Estimates, from a fitted model

Columns: ML-estimated band gap [eV]; ML-estimated formation enthalpy [eV atom⁻¹]; ML-estimated high-frequency dielectric constant; ML-estimated bulk modulus [gigapascals]
orthorhombic Sc2Se3 (Fddd, No. 70) is 1.5, -1.9, 8, 56
Cd3CuWSeS5 is 1.9, -0.62, 5.9, 44.4
CeB2FO4 is 4.0, -3.3, 2.8, 116
Ba0.2Ge0.8S is 2.1, -0.75, 8, 32.8
GeEr2S5 is 2.3, -1.6, 6.6, 68
ONi(CN)4 is 4.1, 0.15, 2.5, 26.8
monoclinic Na3CaPCO7 (P21, No. 4) is 6.2, -2.5, 2.4, 56
PbGaAlSe4 is 2.1, -0.80, 7.6, 30.6
Gd(InSe2)3 is 1.1, -1.0, 9, 47.5
K3Au2Br11 is 1.8, -0.9, 4.5, 12.6
BeIn2O4 is 3.6, -2.2, 3.8, 184
Cs3Hg9Bi2Te6I15 is 1.8, -0.55, 6.4, 14.2
Rb2HgSe2 is 2.6, -1.0, 4.2, 17.8
InBiS3 is 1.4, -0.52, 9, 43.7
Y2S5 is 2.2, -1.8, 6.3, 64
orthorhombic CaLa2Hf3O10 (C222, No. 21) is 5.2, -3.8, 4.1, 161